Note: every value here is a machine-learned estimate of the named method's result; none was calculated or measured. Some random noise has been added.

Using ML-predicted r2SCAN, we find that the segregation energy (dopant energy at the best interface site minus that inside the semiconductor) for Sc at an interstitial site placed at the Nb3Pt (relaxed from COD 1538015)-on-Si(110) interface (remark: an idealized interface) is -1.8 eV.
For the interface segregation energy (referenced to the dopant inside the semiconductor, negative if the best interface site attracts it) for substitutional P at the SiGe(001) face beneath a layer of amorphous Al0.9Mg0.1O1.45 (remark: an idealized interface; a learned potential made the glass), the ML-predicted r2SCAN value is -0.73 eV.
If you need the segregation energy (dopant energy at the best interface site minus that inside the semiconductor) for a single Be atom replacing Si located at the Si(110)/Cr3Si boundary (remark: an idealized interface), ML-predicted r2SCAN gives about -2.6 eV.
Based on ML-predicted r2SCAN, the interface segregation energy for the Bi-on-Ge substitution at the interface of Ag3Sn on Ge(001) (remark: an idealized interface) is estimated at about -1.5 eV.
The ML-predicted r2SCAN prediction for the solute segregation energy (energy with the dopant at its preferred interface site less that with it in the semiconductor) of the B interstitial where HfN meets Si(110) (remark: an idealized interface) is -3.49 eV.
In this work, the dopant segregation energy for the Nb_i defect placed at the ScGe-on-Si(110) interface (remark: an idealized interface) at the ML-predicted r2SCAN level is about -3.0 eV.
